Estimates from a network trained on simulations for known or invented materials (not first-principles results)

We ran ML-r2SCAN+rVV10 on glassy Te-Zr-As-Se (31 at.% Zr, 20 at.% As and 9 at.% Se, balance Te) (remark: a learned potential made the glass) and found that its formation energy E$_f$ is -0.6 eV atom⁻¹.
We ran ML-r2SCAN on non-crystalline Fe-Co-Hf (23 at.% Co and 8 at.% Hf, balance Fe) (remark: a learned potential made the glass) and found that its formation energy E$_f$ is 0.0 eV atom⁻¹.
When non-crystalline Co-Ti-Zr-B (17 at.% Ti, 12 at.% Zr and 3 at.% B, balance Co) is calculated with ML-r2SCAN (remark: a learned potential made the glass), the formation energy E$_f$ is -0.1 eV atom⁻¹.
We ran ML-r2SCAN on glassy P-Zr (17 at.% Zr, balance P) (remark: a learned potential made the glass) and found that its formation energy E$_f$ is -0.4 eV atom⁻¹.